{"compound": "K solute in Mo at 450 K", "method": "ML-r2SCAN", "free energy of grain boundary segregation [eV]": -2.3}
{"compound": "CaZnCd14Te16", "space_group": "C222", "method": "ML-r²SCAN+rVV10", "average linear thermal expansion coefficient at 300 K [10⁻⁶/K]": 5}
{"compound": "orthorhombic AgSbS", "space_group": "Pnma, No. 62", "system": "neutral point defect Vac_Ag, Ag-rich growth conditions", "method": "ML-r2SCAN", "E_form [eV]": 0.2}
{"compound": "Ga–Ge–Te glass (63 at.% Ga, 12 at.% Ge and 25 at.% Te)", "method": "ML-r²SCAN+rVV10", "remark": "a learned potential made the glass", "Young's modulus [GPa]": 58}
{"compound": "Pt2Sn3 on Ge(001)", "method": "ML-r²SCAN with HSE06 band edges", "remark": "this method failed a lab check", "Schottky barrier Φ_n [eV]": 0.7}
{"compound": "tetragonal Eu4Pd3", "space_group": "I4/mmm, No. 139", "system": "(001)-oriented surface", "method": "ML-BEEF-vdW, on RPBE's structures", "E_ads(H) from BEEF-vdW [eV]": -0.4}
{"compound": "CrGe3", "space_group": "P6/mmm", "method": "ML-r2SCAN", "E_form [eV per atom]": 0.2}
{"compound": "Si–Sb–Se–S glass (5 at.% Si, 16 at.% Sb, 55 at.% Se and 24 at.% S)", "method": "ML-r²SCAN+D3", "remark": "a learned potential made the glass", "ΔE_f [eV per atom]": -0.1}